Learned estimates of DFT results for known or invented materials.

When Pt₃Pd (Pm3̄m, #221) is calculated with ML-r2SCAN meta-GGA, the elastic constant C12 is 218 GPa.
When YSc₂MgPd₄ (R3̄m, #166) is calculated with ML-r2SCAN meta-GGA, the elastic constant C12 is 85 GPa.